SnY4Te3 [I4/mmm] was studied in ML-DFT-r2SCAN, where its resistivity ρ at 300 K equals 28 μΩ·cm.
In2Ba [P63/mmc] was studied in ML-DFT-r2SCAN, where its resistivity ρ at 300 K equals 48 μΩ·cm.